A fitted model's guesses for materials that may not exist (not simulated directly):

## orthorhombic Cs2Be3Se4 [Ibam]
ML-hybrid DFT (HSE06) results
estimated band gap: 3.8 eV

## HfPb gate electrode on a-HfO2
ML-DFT (r2SCAN) results
remark: a learned potential made the glass
work of separation W_sep without relaxation: 1.5 J/m2

## HfSi(210)/Re(0001) interface
ML-r²SCAN+rVV10 results
remark: this method failed a lab check
work of separation: 4.1 J/m2

## orthorhombic BaSm2Te4 (101) [Pnma]
ML-DFT (r2SCAN) results
surface energy per unit area: 0.5 J/m2

## triclinic C11H15N3O5 [P-1]
ML-r²SCAN+rVV10 results
bulk modulus K: 16 GPa

## trigonal Zr10Ta7Nb8N8O2 [P31m]
ML-DFT (r2SCAN) results
estimated band gap: 0.0 eV

## orthorhombic ZnTa5Pd6 (001) [Immm]
ML-DFT (r2SCAN) results
surface energy per unit area: 1.9 J/m2

## amorphous Ti50Sr28Zr14Si8 oxide
ML-r²SCAN+rVV10 results
remark: a learned potential made the glass
E_form: -3.4 eV atom⁻¹

## rhombohedral La4Pd2Li [R-3m]
ML-r²SCAN+rVV10 results
intraband plasma frequency: 2.9 eV

## tetragonal Cr2CdO4 [I4_1/a], Co_Cd
ML-r²SCAN with HSE06 band edges results
remark: further charges may be stable
(+/0) charge transition level above the VBM: 1.1 eV

## amorphous SiO2/HfO2 with an oxide layer of 75% Ra and 25% Li
ML-DFT (r2SCAN) results
remark: a learned potential made the glass; this method failed a lab check; the HfO2 is largely crystalline
gate threshold voltage shift: -1.18 V

## monoclinic Ba7Cu17O24 [Pm]
ML-DFT (r2SCAN) results
effective mass (holes): 2.0 mₑ